Values estimated by a neural network for possibly hypothetical materials (not calculations)

formula & symmetry & method & √⟨v_F²⟩ [×10⁵ m/s] \\
\hline
Ba2CuCo3Al4 & P-4m2 & ML-DFT-r2SCAN & 2.71 \\
Zn₂VMg & P4/mmm, no. 123 & ML-DFT-r2SCAN & 4.74 \\
Cu₄LiAs₂ & I4̄, no. 82 & ML-DFT-r2SCAN & 5.54 \\
Pd6Co2Ag & Fmmm & ML-DFT-r2SCAN & 5.42 \\
Au₄Ir₃BiLa₉Li & P3m1, no. 156 & ML-DFT-r2SCAN & 2.76 \\
Sn₃YZr₅ & P6₃/mcm, no. 193 & ML-DFT-r2SCAN & 3.20 \\
Al₃Au₄ & I4/mmm, no. 139 & ML-DFT-r2SCAN & 10.3 \\
BiV3Se6 & P-1 & ML-DFT-r2SCAN & 1.51 \\
Sr2Y14Ga8Co21Rh3 & Cmcm & ML-DFT-r2SCAN & 2.12 \\
NiZrY & Pnma, no. 62 & ML-DFT-r2SCAN & 2.56 \\
UO & R-3m & ML-r²SCAN+rVV10 & 2.99 \\
MnCuZn2 & I4/mmm & ML-DFT-r2SCAN & 7.21 \\